Properties predicted by machine learning for known or invented materials:

Compound	Symmetry	Case	Functional	Total magnetic moment change ΔM [μ_B]
Sb12MoO33	C2	neutral Sb vacancy, Sb-rich	ML-DFT-r2SCAN	1.02